Surrogate-model predictions

At the surrogate HSE level, the F_i–V_Si complex in beta-silicon carbide shows a binding energy (positive if they attract) (v_Si(0) + F_i(-1) → v_Si–F_i(-1)) of 2.61 eV.